These calculated values have been blurred a little, so none is exact

At the approximate HSE06 level, the C_{O}–Mg_{Hf} center in ferroelectric orthorhombic HfO2 (remark: C_O–Mg_Hf(-2) has rearranged away from the named sites; the host may rearrange around C_O–Mg_Hf(-2)) shows a (4-/2-) CTL above the VBM of 4.14 eV.